{"formula": "Cs5BaPd9Se12", "sg": "Cmme", "xc": "ML-r2SCAN", "incompressibility [GPa]": 22.5}
{"formula": "Sr-Ni-Rh-Zn compound Sr2NiRhZn6", "sg": "Fm-3m, cubic", "xc": "ML-r2SCAN", "incompressibility [GPa]": 70}